Machine-learning estimates (not simulated directly):

ML-HSE06 with spin–orbit coupling gives the InP0.25As0.75–In0.875Ga0.125As0.5P0.5 heterointerface (substrate: InP(001)) (remark: this method failed a lab check) a hole barrier from the first layer into the second of 0.19 eV.
ML-HSE06 with spin–orbit coupling gives the In0.375Al0.625As0.75P0.25–AlSb0.3125As0.6875 heterointerface (substrate: AlAs0.25Sb0.75(001)) (remark: this method failed a lab check) a hole barrier from the first layer into the second of -0.17 eV.
ML-HSE06 with spin–orbit coupling predicts that the Hg0.1875Zn0.25Cd0.4375Mg0.125Te–Cd0.3125Mg0.6875S0.125Te0.875 heterointerface (substrate: CdTe(001)) (remark: this method failed a lab check) has a hole barrier from the first layer into the second of 0.49 eV.
ML-HSE06 with spin–orbit coupling predicts that AlAs0.3125P0.6875/AlAs on In0.125Ga0.875P(001) (remark: this method failed a lab check) has a hole barrier from the first layer into the second of -0.45 eV.
ML-HSE06 with spin–orbit coupling predicts that the ZnSe0.6875S0.3125–Al0.375Ga0.625As0.625P0.375 heterointerface (substrate: Si0.5Ge0.5(110)) (remark: this method failed a lab check) has a hole barrier from the first layer into the second of -0.80 eV.
ML-HSE06 with spin–orbit coupling gives the GaN–In0.0625Al0.625Ga0.3125N heterointerface (substrate: Al0.35Ga0.65N(10−10)) (remark: this method failed a lab check) a hole barrier from the first layer into the second of 0.40 eV.
ML-HSE06 with spin–orbit coupling predicts that Hg0.6875Cd0.3125S/Al0.0625Ga0.9375As0.8125Sb0.1875 on InP(001) (remark: this method failed a lab check) has a hole barrier from the first layer into the second of -0.91 eV.
ML-HSE06 with spin–orbit coupling predicts that the Ga0.125In0.875As–GaSb0.9375As0.0625 heterointerface (substrate: InAs(110)) (remark: this method failed a lab check) has a hole barrier from the first layer into the second of -0.57 eV.
ML-HSE06 with spin–orbit coupling predicts that the Si–GaP0.1875As0.8125 heterointerface (substrate: Ge(110)) (remark: this method failed a lab check) has a hole barrier from the first layer into the second of -0.01 eV.
ML-HSE06 with spin–orbit coupling predicts that the Ga0.5In0.5As–Ga0.1875Al0.8125As heterointerface (substrate: InP(110)) (remark: this method failed a lab check) has a hole barrier from the first layer into the second of 0.31 eV.
ML-HSE06 with spin–orbit coupling gives the CdTe–Mg0.3125Cd0.6875Te heterointerface (substrate: CdTe(110)) (remark: this method failed a lab check) a hole barrier from the first layer into the second of 0.20 eV.
ML-HSE06 with spin–orbit coupling predicts that the Zn0.875Mg0.125O–Mg0.3125Cd0.0625Zn0.625O heterointerface (substrate: AlN(0001)) (remark: this method failed a lab check) has a hole barrier from the first layer into the second of 0.18 eV.
ML-HSE06 with spin–orbit coupling gives the CdSe0.9375S0.0625–Mg0.875Hg0.125Se heterointerface (substrate: GaSb(001)) (remark: this method failed a lab check) a hole barrier from the first layer into the second of 0.41 eV.
ML-HSE06 with spin–orbit coupling gives In0.4375Al0.5625As0.9375P0.0625/GaAs0.1875P0.8125 on Al0.75Ga0.25As(110) (remark: this method failed a lab check) a hole barrier from the first layer into the second of 0.13 eV.
ML-HSE06 with spin–orbit coupling gives the Hg0.5625Zn0.1875Cd0.25Te–Mg0.4375Hg0.5625Te heterointerface (substrate: CdTe(001)) (remark: this method failed a lab check) a hole barrier from the first layer into the second of 0.29 eV.
ML-HSE06 with spin–orbit coupling predicts that AlAs/In0.1875Al0.8125P on GaAs(001) (remark: this method failed a lab check) has a hole barrier from the first layer into the second of 0.30 eV.